Formula	Method	Remark	Work of separation with slabs frozen at the interface geometry [J/m2]
crystalline Nb<sub>3</sub>HfN<sub>4</sub> on a-ZrO<sub>2</sub>, interfacial oxygen 2 nm⁻²	ML-r2SCAN	a learned potential made the glass	4.14
crystalline HfMoTi2 on amorphous ZrO2 with 2 O/nm² between them	ML-r2SCAN	a learned potential made the glass	4.21
largely disordered Ta<sub>3</sub>Sr on a-HfSiO<sub>4</sub>	ML-r2SCAN	a learned potential made the glass	3.04
ReHf on a-Al<sub>2</sub>O<sub>3</sub>	ML-r2SCAN	a learned potential made the glass	3.51
largely disordered MoTl on amorphous HfSiO4	ML-r2SCAN	a learned potential made the glass	0.53
CoCd on a-ZrO<sub>2</sub>	ML-r2SCAN	a learned potential made the glass	0.50
Ta<sub>3</sub>Zr on a-ZrO<sub>2</sub>	ML-r2SCAN	a learned potential made the glass	3.82
Ta3Ir on amorphous SiO2	ML-r2SCAN	a learned potential made the glass	2.25
CaIn on a-SiO<sub>2</sub>	ML-r2SCAN	a learned potential made the glass	1.98
Sb<sub>3</sub>Sn on a-ZrO<sub>2</sub>	ML-r2SCAN	a learned potential made the glass	0.30
Ta<sub>3</sub>Ti on a-HfSiO<sub>4</sub>	ML-r2SCAN	a learned potential made the glass	2.63
crystalline Ni<sub>3</sub>Ti on a-HfO<sub>2</sub>, interfacial oxygen 4.5 nm⁻²	ML-r2SCAN	a learned potential made the glass	3.91
largely disordered Al3Pt on amorphous ZrO2	ML-r2SCAN	a learned potential made the glass	2.54
crystalline IrRu on amorphous HfO2	ML-r2SCAN	a learned potential made the glass	1.53
Mo<sub>3</sub>Ca on a-HfO<sub>2</sub>	ML-r2SCAN	a learned potential made the glass	2.66
crystalline OsAu on a-Al<sub>2</sub>O<sub>3</sub>, interfacial oxygen 7 nm⁻²	ML-r2SCAN	a learned potential made the glass	1.66